Machine-learning estimates for materials that may not exist

ML-HSE06+SOC run on Al0.8125Ga0.1875P/Al0.6875Ga0.3125As0.4375P0.5625 on In0.125Ga0.875P(110) (remark: this method failed a lab check) finished: CBO (second layer − the first layer) = 0.08 eV